# ML estimates

antimony (0001)/calcium fluoride (110) (fluorite type) interface / ML-r²SCAN+rVV10 with HSE06 band edges / electron Schottky barrier 5.30 eV
Zn6Ni7Pd6(010) surface in C222 / ML-r2SCAN / surface energy per unit area 1.54 J/m^2
CoIr6Pt in Fm-3m / ML-r2SCAN / K_0 334 GPa
CaMg(AsO4)F in C2/c, Ag incorporated on the Ca sublattice, defect formation energy minimized over growth conditions / ML-r²SCAN with HSE06 band edges (remark: further charges may be stable) / formation energy for E_F in the middle of the band gap 0.80 eV
YMn3Cu2Sb4C6O24 in R-3 / ML-r²SCAN+U / electron effective mass m* 5.1 mₑ
Zn2FePO6 in P21/m / ML-r²SCAN+U / effective mass of a hole (m*_h) 4.1 mₑ
La2Cu3Ga5(0001) surface in P-3 / ML-r2SCAN / ΔE_N* (r2SCAN) -0.99 eV
amorphous HfSrSiOx (Hf:Sr:Si = 72:16:12) / ML-r²SCAN with HSE06's shift (remark: a learned potential made the glass; this method failed a lab check) / predicted Tauc optical gap 5.64 eV
crystalline IrPd on an a-ZrO2 substrate / ML-r2SCAN (remark: a learned potential made the glass) / work per unit area to separate the interface without relaxation 1.37 J/m^2
NaSr4O4F in I4/m, (310) surface / ML-r²SCAN+rVV10 / surface energy per unit area 0.71 J/m^2
monolayer ZrSe2 on Ir(111) / ML-r²SCAN+rVV10 with HSE06 band edges (remark: this method failed a lab check) / electron Schottky barrier 0.47 eV
Zr2NiPt in Amm2, neutral Ni vacancy defect, Ni-rich / ML-r2SCAN / formation energy E_f 1.77 eV
Tl2W2O7 in P-1 / ML-r2SCAN / effective mass of a hole (m*_h) 2.36 mₑ
GaVSiO5 in Pnma / ML-HSE06 / electronic dielectric constant 3.35
IrSbTe4 in Pnma / ML-r²SCAN+rVV10 / elastic shear modulus 23.2 GPa
TaV2Ir(101) surface in P42/mmc / ML-r2SCAN / surface energy per unit area 3.19 J/m^2
copper germanium sulfide in Cmc21, interstitial Cu (Cu_i) diffusion, ion charge: 1, path: the easiest / ML-r²SCAN on a learned potential's paths / barrier height for migration 0.10 eV
Ga3TcAl2 in P-3m1 / ML-r2SCAN / predicted band gap E_g 0.00 eV
PdZn on β-Ga2O3(100) / ML-r2SCAN / areal energy density of the interface 1.47 J/m^2
RbBaRhH6 in F-43m / ML-r²SCAN, quasi-harmonic to first order / average linear CTE at 300 K (r2SCAN) 21.6 10⁻⁶/K
Sr2Bi2Se5 in P1, neutral Se vacancy defect, Se-rich / ML-r²SCAN+rVV10 / formation energy E_f 1.95 eV
Ba2LiScO4 in P4/mmm / ML-r2SCAN / electron effective mass m* 0.75 mₑ
rhombohedral boron subarsenide (10-11)/hexagonal molybdenum diselenide (0001) heterojunction / ML-r²SCAN+rVV10 with HSE06 band edges / valence band offset ΔE_v (positive if lower in the substrate) -1.61 eV
Sc4GeTe2 in I4/mmm / ML-r2SCAN / K_0 66 GPa